Estimated by a model fitted to DFT

Q: What does surrogate r²SCAN+rVV10 give for P63/mmc PtSn(10-10) on Pbca PdSe2(001) (remark: this method failed a lab check: work of separation)?
A: The work of separation (WoS) is 0.71 J/m^2.

Task: estimate the surrogate r²SCAN+rVV10 result for Fm-3m K2S(111) on P4/nmm SnO(001).
Answer: work of separation (WoS) 0.18 J/m^2

Q: What does surrogate r²SCAN+rVV10 give for P63/mmc Be(0001) on P21/c As2Se3(010) (remark: this method failed a lab check: work of separation)?
A: The work of separation (WoS) is 0.33 J/m^2.

Task: estimate the surrogate r²SCAN+rVV10 result for hexagonal Cr₂AlC(0001)/rhombohedral Ni₃S₂(101̄1).
Answer: work of separation (WoS) 3.37 J/m^2